{"formula": "(110)-oriented Re₂CaO₆ surface", "sg": "Cmcm", "xc": "ML-r2SCAN", "surface energy [J/m²]": 1.18}
{"formula": "(110)-oriented strontium tetraborate surface", "sg": "Pmn2₁", "xc": "ML-r²SCAN+rVV10", "surface energy [J/m²]": 1.17}
{"formula": "(131)-oriented PtY₂Ge₆ surface", "sg": "Cmce", "xc": "ML-r2SCAN", "surface energy [J/m²]": 1.13}
{"formula": "(001)-oriented PdNi₃Si₄ surface", "sg": "Pmm2", "xc": "ML-r2SCAN", "surface energy [J/m²]": 1.66}
{"formula": "(101̄)-oriented Cd₂SrRb₂S₄ surface", "sg": "C2/m", "xc": "ML-r²SCAN+rVV10", "surface energy [J/m²]": 0.44}
{"formula": "Bi15SnZn16", "sg": "Im-3m", "case": "(310) surface", "xc": "ML-r2SCAN", "surface energy [J/m²]": 0.33}
{"formula": "(0001)-oriented nickel selenide surface", "sg": "R3̄m", "xc": "ML-r2SCAN", "surface energy [J/m²]": 0.17}
{"formula": "(100)-oriented MoSi₂O₇ surface", "sg": "Pnc2", "xc": "ML-r2SCAN", "surface energy [J/m²]": 0.83}